# Approximate values from a learned model for materials that may not exist

crystal  space group  case  theory  remark  (0/−) charge transition level above the VBM [eV]
monoclinic Ag$_{3}$GeP$_{7}$  P2$_{1}$/m  point defect P$_{i}$  ML-HSE06  further charges may be stable  0.6
SrY2O4  Cmcm  Mg on Y's site  ML-HSE06  further charges may be stable  0.9
CaGe2O5  P-1  Ni on Ge's site  ML-HSE06  further charges may be stable  1.5
LuP2O2N3  P2_1/c  phosphorus on the lutetium site  ML-r²SCAN with HSE06 band edges  further charges may be stable  4.1
P2O5  Pnma  N on O's site  ML-r²SCAN+rVV10 with HSE06 band edges  further charges may be stable  2.3
monoclinic LaAsS$_{3}$  P2$_{1}$/m  point defect As$_{S}$  ML-HSE06  further charges may be stable  0.8
orthorhombic Li$_{3}$P$_{7}$  P2$_{1}$2$_{1}$2$_{1}$  point defect C$_{P}$  ML-r²SCAN with HSE06 band edges  further charges may be stable  0.6
tetragonal Ca$_{4}$Sn$_{9}$Te$_{13}$  I4/m  point defect In$_{Sn}$  ML-r²SCAN+rVV10 with HSE06 band edges  further charges may be stable  0.0
BaAl2O(BO3)2  R32  Be on B's site  ML-r²SCAN with HSE06 band edges  further charges may be stable  2.1
cubic Bi$_{3}$Al$_{5}$O$_{12}$  Ia$\bar{3}$d  point defect N$_{O}$  ML-HSE06  further charges may be stable  0.9
tetragonal ordered Cd$_{0.5}$Zn$_{0.5}$Te  I$\bar{4}$2d  point defect Ni$_{Zn}$  ML-DD-RSH-CAM  further charges may be stable  1.6
hexagonal GaN  P6$_{3}$mc  point defect Mg$_{Ga}$  ML-HSE06  further charges may be stable  0.2
monoclinic BaBi$_{2}$B$_{4}$O$_{10}$  P2$_{1}$/c  point defect N$_{O}$  ML-r²SCAN with HSE06 band edges  further charges may be stable  1.8
Ag2SnSSe2  Cmc21  Er on Sn's site  ML-HSE06  further charges may be stable; 4f levels left out  0.2
triclinic Ga$_{27}$As$_{26}$N  P1  point defect Zn$_{N}$  ML-r²SCAN with HSE06 band edges  further charges may be stable  0.6
tetragonal AuCuAl$_{2}$S$_{4}$  I$\bar{4}$2m  point defect V$_{S}$  ML-DD-RSH-CAM  further charges may be stable  1.9
tetragonal YSF  P4/nmm  vanadium-on-yttrium substitution  ML-r²SCAN with HSE06 band edges  further charges may be stable  1.6
orthorhombic Ti$_{3}$O$_{3}$N$_{2}$  Cmcm  point defect Tm$_{Ti}$  ML-HSE06  further charges may be stable; 4f levels left out  0.2
tetragonal TiSn$_{2}$O$_{4}$  P4$_{2}$/mbc  point defect Zn$_{Ti}$  ML-r²SCAN with HSE06 band edges  further charges may be stable  0.1
cubic Y$_{2}$(SiO$_{3}$)$_{3}$  I2$_{1}$3  point defect V$_{O}$  ML-DD-RSH-CAM  further charges may be stable  8.5
trigonal Sr$_{3}$Al$_{3}$Ge$_{2}$SbO$_{14}$  P321  point defect C$_{Sb}$  ML-r²SCAN with HSE06 band edges  further charges may be stable  2.3
CaZrO3  Pnma  Mn on Ca's site  ML-r²SCAN with HSE06 band edges  further charges may be stable  4.9
monoclinic Na$_{3}$BP$_{2}$  P2$_{1}$/c  point defect C$_{P}$  ML-HSE06  further charges may be stable  0.9
SiC  P63mc  Ca on Si's site  ML-HSE06  further charges may be stable  0.9